Crystal & Space group & Functional & ΔH$_{f}$ [eV atom⁻¹] \\
\hline
Mg4Sc5Ti3Sb16 & R-3m & ML-r2SCAN & -0.6 \\